Rough figures, taken from calculations and perturbed at random

Crystal & Space group & System & Theory & Remark & Result \\
\hline
θ-Al$_2$O$_3$ & C2/m, No. 12 & diffusion of interstitial Sn, net charge 0 & approximate r2SCAN meta-GGA & - & migration energy barrier along the [0 1 0] direction 0.86 eV \\
garnet Y$_3$Al$_5$O$_{12}$ & Ia-3d, No. 230 & diffusion of interstitial Mg, doubly positive & approximate r2SCAN meta-GGA & - & 3D migration energy barrier E$_m$ 1.38 eV \\
SiC & F-43m & N migration by the vacancy mechanism, 3C, on C's site, paired with a vacancy of C, charge +2, unpaired electrons: 1 & approximate r2SCAN meta-GGA & - & 3D migration energy barrier E$_m$ 4.92 eV \\
zinc-blende BN & F-43m, No. 216 & migration of the S$_\text{N}$–V$_\text{N}$ pair, doubly positive & approximate r2SCAN meta-GGA & - & 3D migration energy barrier E$_m$ 7.46 eV \\
tetragonal SrTiO$_3$ & I4/mcm, No. 140 & diffusion of interstitial Co, doubly positive, unpaired electrons: 1 & approximate r2SCAN meta-GGA & The search reached its limit of time before it had tried every likely hop, so a lower path is likelier than usual; If the spin changes on the way, to 3 unpaired electrons, the barrier in r2SCAN could be as low as 1.56 eV; If the spin changes on the way, to 3 unpaired electrons, the barrier in HSE06 could be as low as 1.48 eV & 3D migration energy barrier E$_m$ 1.43 eV \\
Si & - & diffusion of interstitial Fe, singly positive, unpaired electrons: 3 & approximate HSE06 hybrid DFT & The lowest form's or the saddle's largest moves, in the smaller cell and then in HSE06, add up to over 0.8 Å, so HSE06's value is less sure & 3D migration energy barrier E$_m$ 0.93 eV \\
monoclinic ZrO$_2$ & P2$_1$/c, No. 14 & diffusion of interstitial Na, singly positive & approximate HSE06 hybrid DFT & - & 2D migration barrier in the (-1 0 2) plane 2.67 eV \\
rutile SnO$_2$ & P4$_2$/mnm, No. 136 & diffusion of interstitial As, net charge +5 & approximate r2SCAN meta-GGA & - & migration energy barrier along the [0 0 1] direction 0.83 eV \\
monoclinic HfO$_2$ & P2$_1$/c, No. 14 & migration of the Sr$_\text{Hf}$–V$_\text{Hf}$ pair, net charge -6 & approximate r2SCAN meta-GGA & The guest and the vacancy have formal charges of one sign, so they may repel, and be kept together only by the definition & 2D migration barrier in the (1 0 0) plane 2.92 eV \\
ZnO & - & diffusion of interstitial B, triply positive & approximate r2SCAN meta-GGA & - & 2D migration barrier in the (0 0 1) plane 1.16 eV \\
bixbyite In$_2$O$_3$ & Ia-3, No. 206 & diffusion of interstitial La, triply positive & approximate r2SCAN meta-GGA & - & 3D migration energy barrier E$_m$ 2.25 eV \\
bixbyite Y$_2$O$_3$ & Ia-3, No. 206 & diffusion of interstitial As, singly negative & approximate r2SCAN meta-GGA & - & 3D migration energy barrier E$_m$ 1.17 eV \\
GaN & P63mc & Pd migration by the interstitial mechanism, wurtzite, charge 0 & approximate r2SCAN meta-GGA & - & 2D migration barrier in the (0 0 1) plane 0.93 eV \\
bixbyite Sc$_2$O$_3$ & Ia-3, No. 206 & diffusion of interstitial N, triply positive & approximate HSE06 hybrid DFT & - & 3D migration energy barrier E$_m$ 0.65 eV \\
rock-salt TiC & Fm-3m, No. 225 & migration of the Pd$_\text{Ti}$–V$_\text{Ti}$ pair & approximate r2SCAN meta-GGA & The search reached its limit of time before it had tried every likely hop, so a lower path is likelier than usual; The C atoms round a vacancy of Ti can bond to each other in many ways, of which a search meets only some & 3D migration energy barrier E$_m$ 6.73 eV \\
zinc-blende BAs & F-43m, No. 216 & diffusion of interstitial Mn, net charge 0, unpaired electrons: 3 & approximate r2SCAN meta-GGA & - & 3D migration energy barrier E$_m$ 1.87 eV \\
W & - & diffusion of interstitial He & approximate r2SCAN meta-GGA & - & 3D migration energy barrier E$_m$ 0.27 eV \\
Ti & P63/mmc & Ta migration by the vacancy mechanism, hcp, on Ti's site, paired with a vacancy of Ti & approximate r2SCAN meta-GGA & - & 3D migration energy barrier E$_m$ 0.89 eV \\